Values estimated by a neural network for real and hypothetical materials (not simulated directly).

compound, functional, remark, electron barrier [eV]
Pd₃B (010)/PtF₄ (010) Schottky contact, ML-r2SCAN+rVV10 with HSE06 band edges, this method failed a lab check, 1.22